Surrogate-model predictions

Crystal & Symmetry & Case & Method & Remark & Result \\
\hline
α-alumina & R-3c & Cd$_{\mathrm{Al}}$–Ca$_{\mathrm{Al}}$ center & surrogate DFT-HSE06 & shallow levels aren't counted & transition level below conduction band (+2/+1) 7.86 eV \\
bulk 2H-tungsten diselenide & P6$_3$/mmc & interstitial calcium diffusion, charge state +2 & estimated DFT-HSE06 & - & migration barrier 1.43 eV \\